Learned estimates of DFT results for real and hypothetical materials (not calculations).

## lutetium scandate (Pnma), Sc on the Lu site
ML-DD-RSH-CAM results
remark: further charges may be stable
charge-state transition level (0/+1) referenced to the VBM: 1.20 eV

## ML BiOBr in contact with TiTe2
ML-r2SCAN+rVV10 results
energy per unit area to separate the interface into unrelaxed slabs: 0.22 J/m^2

## junction between In0.4375Ga0.5625As0.8125P0.1875 and GaAsSb (Sb fraction 0.25), strained to InAs (110)
ML-HSE06 with spin–orbit coupling results
remark: this method failed a lab check
band offset VBM(In0.4375Ga0.5625As0.8125P0.1875) − VBM(GaAs0.75Sb0.25): -0.27 eV

## Pb(111) on top of Ta-terminated Ta2AlC(0001)
ML-r2SCAN+rVV10 results
remark: this method failed a lab check
work of separation W_sep: 2.73 J/m^2

## Cr(110) on top of NaF(001)
ML-r2SCAN+rVV10 results
remark: this method failed a lab check
work of separation W_sep: 0.40 J/m^2

## W20.5Ta4Zn2.1O73.4 glass
ML-r2SCAN with HSE06's shift results
remark: a learned potential made the glass; this method failed a lab check
estimated Tauc-plot optical bandgap: 4.06 eV

## junction between β-Al1.25In0.25Ga0.5O3 and β-(Al0.25Ga0.75)2O3, strained to β-Al0.75In0.25GaO3 (010)
an ML model of a dielectric-dependent hybrid with spin–orbit coupling results
remark: this method failed a lab check
band offset CBM(β-Al0.5Ga1.5O3) − CBM(β-Al1.25In0.25Ga0.5O3): -0.26 eV

## ML PtS2 in contact with Cr(110)
ML-r2SCAN+rVV10 with HSE06 band edges results
remark: this method failed a lab check
Schottky barrier Φ_n: 1.42 eV